Q: What does ML-HSE06 give for the chlorine self-interstitial (Cl(i)) in cubic CaSnCl6 [Fm-3m] (remark: further charges may be stable)?
A: The transition level above valence band (0/-1) is 2.19 eV.

Q: What does ML-r²SCAN with HSE06 band edges give for titanium-site niobium (Nb(Ti)) in triclinic hafnium titanate [P-1] (remark: further charges may be stable)?
A: The transition level above valence band (+1/0) is 3.94 eV.

Q: What does ML-r2SCAN give for the (110) face of cubic LiMgAl7P8 [F-43m]?
A: The ionization energy is 5.78 eV.

Task: estimate the ML-HSE06 result for monoclinic YCuGeS3 [P21/m].
Answer: electronic permittivity 7.73